Surrogate-model predictions

When cubic Mo (100) deposited on tetragonal AgAlSe₂ (110) is calculated with estimated r²SCAN+rVV10 (remark: this method failed a lab check: work of separation), the interface separation energy is 2.61 J m⁻².